Ag₆Cl₁₂Cs [#148] by ML-r2SCAN+rVV10 => ΔH_f -0.79 eV per atom
La₄O₁₅SrTi₄ [#13] by ML-r²SCAN => ΔH_f -3.61 eV per atom